According to ML-r²SCAN+U, with HSE06's ε∞, Li$_2$CuSiO$_4$ [#33] has a static dielectric constant ε$_0$ of 6.6.